# A fitted model's guesses

Crystal & Space group & System & Functional & Result \\
\hline
monoclinic BaNa$_4$Sr$_3$Ac$_3$LaO$_{12}$ & C2/m & T = 300 K & ML-r2SCAN & isotopically pure κ$_{ph}$ 2.14 W/mK \\
rhombohedral Na$_2$Cr$_2$SnSe$_6$ & R3m & temperature: 300 & ML-r2SCAN & κ$_L$ (avg., isotopically pure, 300 K, r2SCAN-BTE) 2.87 W/mK \\
monoclinic La(GeN$_2$)Cl & P2$_1$/m & - & ML-r2SCAN & κ$_L$ (avg., isotopically pure, 300 K, r2SCAN-BTE) 4.2 W/mK \\
trigonal WSeS & P$\bar{3}$m1 & - & ML-r²SCAN+D4 & κ$_L$ (avg., isotopically pure, 300 K, r2SCAN-BTE) 76 W/mK \\
orthorhombic Ag$_8$SiSe$_6$ & Pmn2$_1$ & temperature: 300 & ML-r2SCAN & κ$_L$ (avg., isotopically pure, 300 K, r2SCAN-BTE) 0.252 W/mK \\
SmBO3 & P-1 & at 300 K & ML-r2SCAN & isotopically pure κ$_{ph}$ 2.88 W/mK \\
Sr6SiSnRuO14 & P-43m & at 300 K & ML-r2SCAN & isotopically pure κ$_{ph}$ 1.68 W/mK \\
monoclinic LaHf$_2$IO$_6$ & P2$_1$ & T = 300 K & ML-r2SCAN & isotopically pure κ$_{ph}$ 3.15 W/mK \\
orthorhombic Ag$_3$Pb$_2$Si$_3$P$_6$ & Imm2 & T = 300 K & ML-r2SCAN & isotopically pure κ$_{ph}$ 1.02 W/mK \\
tetragonal FeAl$_2$ & I4/mmm & T = 300 K & ML-r2SCAN & isotopically pure κ$_{ph}$ 29.9 W/mK \\
BaMg4AlGaSe8 & P-1 & temperature: 300 & ML-r²SCAN+rVV10 & κ$_L$ (avg., isotopically pure, 300 K, r2SCAN-BTE) 0.73 W/mK \\
trigonal RhVO$_4$ & P321 & T = 300 K & ML-r2SCAN & isotopically pure κ$_{ph}$ 11.8 W/mK \\
monoclinic Ba$_6$PtS$_5$ & C2/m & T = 300 K & ML-r²SCAN+rVV10 & isotopically pure κ$_{ph}$ 4.1 W/mK \\
orthorhombic MoSiO$_3$ & Cmm2 & - & ML-r2SCAN & κ$_L$ (avg., isotopically pure, 300 K, r2SCAN-BTE) 28.2 W/mK \\
orthorhombic EuI$_2$ & Pnma & T = 300 K & ML-r²SCAN+rVV10 & isotopically pure κ$_{ph}$ 0.72 W/mK \\
Sm2GeO5 & C2/c & - & ML-r2SCAN & κ$_L$ (avg., isotopically pure, 300 K, r2SCAN-BTE) 2.46 W/mK \\
monoclinic SrPtO$_2$N & Cc & T = 300 K & ML-r2SCAN & isotopically pure κ$_{ph}$ 3.2 W/mK \\
orthorhombic Ba$_2$AgReO$_6$ & Pmm2 & T = 300 K & ML-r2SCAN & isotopically pure κ$_{ph}$ 1.15 W/mK \\
Y2Hf18ScN27 & P-1 & - & ML-r2SCAN & κ$_L$ (avg., isotopically pure, 300 K, r2SCAN-BTE) 7.9 W/mK \\
orthorhombic Cs$_2$ZrTi$_3$O$_9$ & Pmmm & T = 300 K & ML-r2SCAN & isotopically pure κ$_{ph}$ 3.11 W/mK \\
K2InGaSe4 & I-4 & at 300 K & ML-r²SCAN+rVV10 & isotopically pure κ$_{ph}$ 0.60 W/mK \\
Ti4SiSnGeO14 & P-31c & at 300 K & ML-r²SCAN+U & isotopically pure κ$_{ph}$ 6.5 W/mK \\
orthorhombic NaTiOF$_3$ & Cmc2$_1$ & T = 300 K & ML-r2SCAN & isotopically pure κ$_{ph}$ 2.02 W/mK \\
monoclinic Ba$_2$Ag(PO$_4$)$_2$ & P2$_1$/c & T = 300 K & ML-r2SCAN & isotopically pure κ$_{ph}$ 1.68 W/mK \\